Output of a DFT surrogate for possibly hypothetical materials (not simulated directly).

With ML-HSE06, we obtain for cubic MgCuBi in F-43m, No. 216 a predicted E_g of 0.00 eV.